Surrogate-model predictions

{"formula": "ZnS", "sg": "F-43m", "case": "Hf on interstitial sites, q = +2, zinc-blende", "xc": "estimated r2SCAN", "migration barrier [eV]": 1.35}
{"formula": "polar orthorhombic HfO2", "case": "Fe interstitial, q = 0", "xc": "ML-predicted HSE06", "migration barrier [eV]": 1.81}
{"formula": "ZrSiO4", "case": "interstitial Fe in the +1 charge state, zircon-type", "xc": "estimated HSE06", "hopping barrier for long-range diffusion [eV]": 0.44}
{"formula": "rutile GeO2", "case": "interstitially diffusing Sb in charge state +5", "xc": "ML-r2SCAN", "hopping barrier for long-range diffusion [eV]": 2.08}
{"formula": "NiSi2", "case": "Fe substituting Si and migrating via a Si vacancy, fluorite-type", "xc": "estimated r2SCAN", "kinetic barrier to long-range diffusion [eV]": 1.81}
{"formula": "wurtzite BeO", "case": "Cl_O-V_O pair with charge +3", "xc": "estimated r2SCAN", "long-range migration barrier [eV]": 2.65}
{"formula": "Ga2O3", "sg": "C2/m", "case": "substitutional Nb on the Ga sublattice diffusing with a Ga vacancy carrying total charge -1, β-phase", "xc": "ML-predicted HSE06", "hopping barrier for long-range diffusion [eV]": 2.71}
{"formula": "BN", "case": "Co_int(+1), hexagonal", "xc": "estimated HSE06", "kinetic barrier to long-range diffusion [eV]": 0.21}
{"formula": "ZrO2", "sg": "P42/nmc", "case": "migration of interstitial Ru, tetragonal, charge +1", "xc": "estimated r2SCAN", "migration barrier [eV]": 2.22}
{"formula": "AlN", "sg": "P63mc", "case": "vacancy-assisted S on N sites (with V_N) in the -2 charge state, wurtzite", "xc": "ML-predicted HSE06", "migration barrier [eV]": 4.98}
{"formula": "GaAs", "case": "P atom at an interstitial site with charge +3, zinc-blende", "xc": "ML-predicted r2SCAN", "rate-limiting migration barrier [eV]": 1.34}
{"formula": "GaP", "sg": "F-43m", "case": "Ag on interstitial sites [+2], zinc-blende", "xc": "surrogate HSE06", "rate-limiting migration barrier [eV]": 0.58}
{"formula": "YF3", "case": "B interstitial in the -1 charge state, orthorhombic", "xc": "ML-estimated r2SCAN", "energy barrier for diffusion (excluding formation) [eV]": 1.12}
{"formula": "Y3Al5O12", "sg": "Ia-3d", "case": "interstitial B atoms in the -1 charge state, garnet", "xc": "estimated r2SCAN", "migration energy [eV]": 1.51}
{"formula": "Y2O3", "sg": "Ia-3", "case": "-1 state of interstitial B atoms, bixbyite", "xc": "ML-r2SCAN", "rate-limiting migration barrier [eV]": 1.75}
{"formula": "ZnSe", "sg": "F-43m", "case": "Ge migration by the vacancy mechanism, zinc-blende, on Zn's site, paired with a vacancy of Zn, charge 0", "xc": "estimated HSE06", "long-range migration barrier [eV]": 1.87}